| compound | space group | case | functional | electron affinity [eV] |
|---|---|---|---|---|
| NbCu$_{3}$Te$_{4}$ | P$\bar{4}$3m, No. 215 | (110) surface plane, from the bulk band edges | ML-HSE06 | 3.31 |
| Ti$_{2}$Hf$_{3}$GeO$_{12}$ | I4$_{1}$/a, No. 88 | (001) surface plane, from the bulk band edges | ML-r2SCAN+rVV10 | 4.06 |
| V$_{2}$ZnBa$_{3}$S$_{9}$ | C2/c, No. 15 | (010) surface plane, from the bulk band edges | ML-r²SCAN | 4.10 |
| Sr5W2N7 | P-1 | (001) surface, from the bulk band edges | ML-r²SCAN | 1.82 |